Provenance: each value below was estimated by a machine-learned model emulating the named method, and none was calculated or measured. Some random noise has been added.

At the surrogate r2SCAN level, the relaxed work of separation for TiAl (101) on Hf-terminated SrHfO3 (101) with 6.8 atoms/nm² of Mn trapped beneath the film (remark: not checked against measurements) is 1.9 J/m2.
Estimated interfacial work of separation (both surfaces relaxed, impurity retained by the one that binds it more strongly) for Ca (111) deposited over a sheet density of 1.2e15 B atoms per cm² on C-terminated WC (0001) (remark: this method has passed no lab check, and failed one on pairs that react) (surrogate r²SCAN+rVV10): 1.8 J/m2.
The entry for Nb (110) on NaCl (110) with a sheet density of 4.6e14 Cl atoms per cm² where the two meet (remark: this method failed a lab check: a work of adhesion's change between two substrates) records the surrogate r²SCAN+rVV10 work of adhesion (energy per area to part the interface into relaxed surfaces, leaving the impurity where the energy is lower) as 0.48 J/m2.
For Sb (0001) in contact with C-terminated W2C (110) across an interface containing 2.5e14 atoms/cm² of P (remark: this method has passed no lab check, and failed one on pairs that react), the surrogate r²SCAN+rVV10 interfacial work of separation (both surfaces relaxed, impurity retained by the one that binds it more strongly) is 0.98 J/m2.
For an interface holding O at an areal density of 7.7 nm^-2 between Cu (111) and HfSiO4 (100) (remark: not checked against measurements), surrogate r2SCAN gives the impurity-modified work of separation as 1.3 J/m2.
If you need the interfacial work of separation for the V (110)/Y2O3 (110) junction incorporating 1.4e15 atoms/cm² of O (remark: not checked against measurements), surrogate r2SCAN gives 1.0 J/m2.
Checked the surrogate r²SCAN+rVV10 impurity-modified work of separation for the NiAl (110)-on-Si-terminated Ti3SiC2 (0001) interface carrying 3.4 atoms/nm² of O (remark: this method has passed no lab check, and failed one on pairs that react) and got about 2.2 J/m2.
With the surrogate r²SCAN+rVV10 functional, the impurity-modified work of separation for the Sn (100)/NbO (110) boundary decorated with an amount of Mn equivalent to 3/4 ML (remark: this method has passed no lab check, and failed one on pairs that react) works out to 3.3 J/m2.
The surrogate r2SCAN prediction for the relaxed work of separation of the Ti (0001)-on-Ga-terminated Ti2GaC (0001) interface carrying 5.3 N atoms per square nanometre (remark: not checked against measurements) is 3.1 J/m2.
Modelling a film of Au (111) on C49-type TiSi2 (010) with 11.2 atoms of Cl per square nanometre at the interface (remark: this method has passed no lab check, and failed one on pairs that react) with surrogate r²SCAN+rVV10, one finds that the relaxed separation energy per unit area is 0.4 J/m2.
For the Nb (110)/B-terminated Ta2B (001) junction incorporating 12.0 atoms/nm² of Ti (remark: this method has passed no lab check, and failed one on pairs that react), surrogate r²SCAN+rVV10 gives the relaxed work of separation as about 4.37 J/m2.
